Estimated by a model fitted to DFT

zinc-blende GaSb (F-43m), Si on Ga's site next to interstitial Na / surrogate HSE / binding energy (positive if they attract) (between neutral defects) 0.03 eV
rutile (TiO2), substitutional potassium impurity at the titanium site neighboring a substitutional gallium impurity at the titanium site / surrogate HSE / binding energy (positive if they attract) (Ga_Ti(0) + K_Ti(+1) → Ga_Ti–K_Ti(+1)) 0.7 eV
AlAs, interstitial hydrogen neighboring a substitutional magnesium impurity at the aluminum site / surrogate HSE / binding energy (positive if they attract) (Mg_Al(-1) + H_i(-1) → Mg_Al–H_i(-2)) -0.34 eV
ceria (CeO2) (Fm-3m), substitutional tantalum impurity at the cerium site neighboring a substitutional hafnium impurity at the cerium site / ML-estimated HSE / binding energy (positive if they attract) (Hf_Ce(0) + Ta_Ce(-1) → Hf_Ce–Ta_Ce(-1)) 0.21 eV